Predictions of a model fitted to DFT for possibly hypothetical materials (not first-principles results)

According to ML-r2SCAN, SrDy2S4 in I-42m has an elastic shear modulus of 36.6 GPa.
According to ML-r2SCAN, Hf2V12IrRh in P21/m has an elastic shear modulus of 70 GPa.